Values estimated by a neural network

When La2Mg2In (space group C2/m) is calculated with ML-r2SCAN, the formation energy is -0.31 eV per atom.